Surrogate-model predictions

ML-estimated HSE06 run on β-Ga2O3, complex of the Ga_i defect and the Te-on-O substitution at nearest-neighbour separation finished: binding energy with the Fermi level at the host's own trapped hole's level = -2.25 eV
estimated HSE06 run on wurtzite GaN, Be on Ga's site next to Na on Ga's site finished: pair binding energy (Be_Ga(0) + Na_Ga(0) → Be_Ga–Na_Ga(0)) = 1.23 eV
ML-estimated HSE06 run on cubic Sc2O3 (Ia-3), Se on O's site next to interstitial H finished: E_B (neutral) = 0.45 eV
ML-predicted HSE06 run on wurtzite ZnO, Sn on Zn's site next to interstitial Mn finished: binding energy (attraction positive) for Sn_Zn(+2) + Mn_i(0) → Sn_Zn–Mn_i(+2) = 0.16 eV
estimated HSE06 run on monoclinic HfO2, Cu_i-Cu_i pair (remark: shallow levels aren't counted) finished: transition level above valence band (0/-2) = 5.13 eV
ML-estimated HSE06 run on Cu2O (Pn-3m), diffusing Ga interstitials carrying total charge +1, cuprite finished: energy barrier for diffusion (excluding formation) = 0.57 eV
ML-predicted HSE06 run on zinc-blende GaAs (F-43m), S on As's site next to interstitial Cu finished: binding energy associated with S_As(+1) + Cu_i(-1) → S_As–Cu_i(0) = 0.66 eV
ML-predicted HSE06 run on silicon, silver at a silicon site paired with a copper atom at an interstitial site (remark: shallow levels aren't counted) finished: ε(0/-1) above the valence band maximum = 0.75 eV
ML-predicted r2SCAN run on wurtzite AlN, diffusing B interstitials in the +1 charge state finished: long-range migration barrier = 1.25 eV
ML-estimated HSE06 run on bixbyite In2O3, complex of W substituting for In and a Co interstitial finished: binding energy (positive if they attract) (W_In(+3) + Co_i(+1) + 2 e⁻ → W_In–Co_i(+2)) = -0.43 eV
ML-estimated HSE06 run on SiGe, ordered as zinc blende (the real alloy is random), C at a site normally held by Ge and the Ge monovacancy on neighbouring sites finished: binding energy associated with C_Ge(0) + v_Ge(0) → C_Ge–v_Ge(0) = 0.19 eV
estimated HSE06 run on tetragonal SrTiO3 (I4/mcm), fluorine on the oxygen site beside arsenic on the titanium site (remark: shallow levels aren't counted) finished: ε(+2/0) above the valence band maximum = 2.88 eV
estimated r2SCAN run on zinc-blende BAs, Ni_B + V_B complex in charge state 0 finished: migration enthalpy = 3.47 eV
ML-estimated HSE06 run on cubic Y2O3, Ga_O-C_i pair finished: complex binding energy with E_F at the conduction band's bottom = 0.27 eV
ML-predicted HSE06 run on α-Al2O3, Te_O substitutional defect directly beside Hf on the Al sublattice finished: binding energy (positive if they attract) (Hf_Al(-1) + Te_O(0) → Hf_Al–Te_O(-1)) = 1.12 eV
ML-estimated HSE06 run on hexagonal La2O3, Ta on La's site next to Y on La's site finished: binding energy (positive if they attract) (Ta_La(+2) + Y_La(0) → Ta_La–Y_La(+2)) = 0.26 eV
surrogate HSE06 run on diamond, H atom at an interstitial site beside a Fe atom at an interstitial site finished: energy released by the reaction Fe_i(+1) + H_i(0) → Fe_i–H_i(+1) = 1.93 eV
ML-predicted HSE06 run on zinc-blende AlAs, Se on As's site next to interstitial F finished: equilibrium binding energy at the conduction band's bottom = 0.56 eV
ML-estimated HSE06 run on h-BN, iron atom occupying a boron site next to interstitial fluorine finished: binding energy (attraction positive) for Fe_B(0) + F_i(0) → Fe_B–F_i(0) = 2.37 eV
surrogate HSE06 run on 4H-SiC, interstitial nitrogen beside a Te_Si substitution finished: Fermi-level-dependent binding energy at mid-gap = 0.93 eV
surrogate HSE06 run on rutile TiO2, F on the O sublattice and Sb substituting for Ti on neighbouring sites (remark: shallow levels aren't counted) finished: (+1/0) level measured from the valence band maximum = 2.98 eV
ML-estimated HSE06 run on crystalline InGaZnO4, with Ga and Zn ordered in rows, nearest-neighbour pair of Ti at a site normally held by Ga and substitutional F on the O site finished: pair binding energy (F_O(+1) + Ti_Ga(+1) → F_O–Ti_Ga(+2)) = -0.38 eV
ML-predicted HSE06 run on diamond-cubic Ge, Li_i-Mn_i complex finished: neutral-state association energy = 0.38 eV
surrogate r2SCAN run on ZrO2 (P42/nmc), interstitial Mn in the 0 charge state, tetragonal finished: activation energy for migration = 1.57 eV
surrogate HSE06 run on beta-Si3N4 (P63/m), single Si atom replacing N and one Ta atom in place of a host Si atom side by side (remark: shallow levels aren't counted) finished: charge transition level (+2/0) below the conduction band minimum = 3.38 eV
ML-estimated HSE06 run on alpha-quartz SiO2 (P3221), V_Si-K_i pair (remark: shallow levels aren't counted) finished: transition level above valence band (+1/0) = 2.05 eV
ML-r2SCAN run on ZnSe (F-43m), interstitial lanthanum diffusion, zinc-blende, charge +3 finished: rate-limiting migration barrier = 1.43 eV
estimated HSE06 run on wurtzite BeO, Ca on Be's site next to a vacancy of O finished: energy released by the reaction Ca_Be(0) + v_O(+2) → Ca_Be–v_O(+2) = 2.55 eV
surrogate HSE06 run on orthorhombic Si2N2O, In_Si-Fe_i pair finished: binding energy for E_F pinned at the valence band's top = 1.07 eV
ML-estimated HSE06 run on α-quartz GeO2, Al_Ge-Sc_Ge pair (remark: shallow levels aren't counted) finished: position of the -1/-2 level above the VBM = 3.11 eV
estimated HSE06 run on HfZrO4 (Pc), complex of Be replacing a Zr atom and a F_O substitution, an ordered alloy (remark: shallow levels aren't counted) finished: location of ε(-1/-3) above the valence band edge = 5.53 eV
estimated HSE06 run on zircon-type HfSiO4, one Re atom in place of a host Si atom next to a single N atom replacing O finished: binding energy (positive if they attract) (N_O(-1) + Re_Si(0) → N_O–Re_Si(-1)) = 0.43 eV